Machine-learning estimates, not calculations

We ran estimated r2SCAN+rVV10 on P$\bar{3}$1m ditantalum nitride (11$\bar{2}$$\bar{1}$)/P4$_2$/mnm iridium oxide (101) and found that its work of separation per unit area is 4.85 J/m2.

We ran estimated r2SCAN+rVV10 on Fm-3m LaBi(100) on Pbcm TlF(100) (remark: this method failed a lab check: work of separation) and found that its work of separation per unit area is 0.33 J/m2.

We ran estimated r2SCAN+rVV10 on R-3m Sb(0001) on Immm Nb3B4(001) and found that its work of separation per unit area is 2.37 J/m2.

When F-43m AgI(110) on P-1 Te3SeO8(001) is calculated with estimated r2SCAN+rVV10, the work of separation per unit area is 0.25 J/m2.